A fitted model's guesses.

Formula; Space group; Method; Debye temp. [K]
Sc6MnGa2; No. 189; ML-r2SCAN; 383
Ho3VGa2N2; P3m1; ML-r2SCAN; 379